# Predictions of a model fitted to DFT for real and hypothetical materials

With ML-r²SCAN, we obtain for InNi<sub>4</sub>S<sub>8</sub> (space group R-3m) an intensity reflection coefficient at 450 nm of 42 %. With ML-r²SCAN, we obtain for Mg<sub>2</sub>PdSi (space group P6<sub>3</sub>/mmc) an intensity reflection coefficient at 450 nm of 52 %. With ML-r2SCAN+rVV10, we obtain for Pr<sub>2</sub>P (space group I4/mmm) an intensity reflection coefficient at 450 nm of 39 %. With ML-r²SCAN, we obtain for Mg<sub>2</sub>Ni<sub>3</sub>Ge<sub>2</sub> (space group R3m) an intensity reflection coefficient at 450 nm of 37 %. With ML-r²SCAN, we obtain for Y6PdAu5 (space group Cmmm) an intensity reflection coefficient at 450 nm of 29 %. With ML-r²SCAN, we obtain for La6As3P2Se (space group C2/m) an intensity reflection coefficient at 450 nm of 31 %. With ML-r2SCAN+U+rVV10, we obtain for K<sub>3</sub>LiMn<sub>2</sub>Cl<sub>9</sub> (space group P-3m1) an intensity reflection coefficient at 450 nm of 7 %. Calculations on Hf<sub>2</sub>V<sub>3</sub>Pt (space group R-3m) with ML-r²SCAN yield an intensity reflection coefficient at 450 nm of 55 %. With ML-r²SCAN, we obtain for ordered Mg<sub>2.5</sub>Zn<sub>2.5</sub>Rh (space group C2/m) an intensity reflection coefficient at 450 nm of 58 %. With ML-r²SCAN, we obtain for TaNi<sub>13</sub>Pd<sub>2</sub>Al<sub>4</sub> (space group P4/m) an intensity reflection coefficient at 450 nm of 59 %. With ML-r²SCAN, we obtain for Ho<sub>2</sub>Au<sub>2</sub>Al (space group P4<sub>2</sub>/mnm) an intensity reflection coefficient at 450 nm of 51 %. Calculations on Ni<sub>2</sub>CrB<sub>2</sub> (space group P4/mbm) with ML-r²SCAN yield an intensity reflection coefficient at 450 nm of 51 %. With ML-r²SCAN, we obtain for ZrIr<sub>3</sub>Zn<sub>2</sub> (space group P6<sub>3</sub>/mmc) an intensity reflection coefficient at 450 nm of 52 %. With ML-r²SCAN, we obtain for Sr2CaSn9 (space group I-4) an intensity reflection coefficient at 450 nm of 71 %. Calculations on Ba4Mg24Ni3Pt4 (space group Cmcm) with ML-r²SCAN yield an intensity reflection coefficient at 450 nm of 62 %. With ML-r²SCAN, we obtain for Ce2Hg2TeSeO2 (space group Cmmm) an intensity reflection coefficient at 450 nm of 34 %. With ML-r²SCAN, we obtain for Ba3LiZn4 (space group Fmmm) an intensity reflection coefficient at 450 nm of 49 %. Calculations on Cr<sub>4</sub>AlC<sub>3</sub> (space group P6<sub>3</sub>/mmc) with ML-r²SCAN yield an intensity reflection coefficient at 450 nm of 45 %. Calculations on Ta2Ti3ReNiB9 (space group Cmmm) with ML-r²SCAN yield an intensity reflection coefficient at 450 nm of 48 %. Calculations on Sc<sub>3</sub>Ti<sub>5</sub> (space group Cmmm) with ML-r²SCAN yield an intensity reflection coefficient at 450 nm of 49 %. Calculations on La4TiAl5 (space group P4/mmm) with ML-r²SCAN yield an intensity reflection coefficient at 450 nm of 59 %. Calculations on Hf<sub>2</sub>Ti<sub>14</sub>IrW<sub>2</sub> (space group P6<sub>3</sub>/mmc) with ML-r²SCAN yield an intensity reflection coefficient at 450 nm of 54 %. With ML-r²SCAN, we obtain for CaPt<sub>7</sub>Zr<sub>2</sub> (space group I4/mmm) an intensity reflection coefficient at 450 nm of 57 %. Calculations on La<sub>12</sub>Y<sub>12</sub>Al<sub>11</sub>In<sub>2</sub>Ni<sub>5</sub> (space group P4/nmm) with ML-r²SCAN yield an intensity reflection coefficient at 450 nm of 52 %. Calculations on Ta<sub>2</sub>AgGa (space group Pmmm) with ML-r²SCAN yield an intensity reflection coefficient at 450 nm of 49 %. Calculations on Zr3In4Si4 (space group Immm) with ML-r²SCAN yield an intensity reflection coefficient at 450 nm of 55 %. With ML-r²SCAN, we obtain for YSc<sub>2</sub>Ti<sub>3</sub>N<sub>6</sub> (space group I4/mcm) an intensity reflection coefficient at 450 nm of 26 %. With ML-r²SCAN, we obtain for YMn3Ga (space group I4mm, No. 107) an intensity reflection coefficient at 450 nm of 46 %. With ML-r²SCAN, we obtain for Sc<sub>2</sub>PdPt<sub>3</sub>Ge<sub>4</sub> (space group P-4m2) an intensity reflection coefficient at 450 nm of 46 %. With ML-r²SCAN, we obtain for La<sub>8</sub>IrAg<sub>2</sub> (space group R3m) an intensity reflection coefficient at 450 nm of 57 %. Calculations on Sr<sub>2</sub>PtCuN (space group P4/mmm) with ML-r²SCAN yield an intensity reflection coefficient at 450 nm of 45 %. With ML-r²SCAN, we obtain for Bi<sub>4</sub>Ge (space group Pmma) an intensity reflection coefficient at 450 nm of 76 %.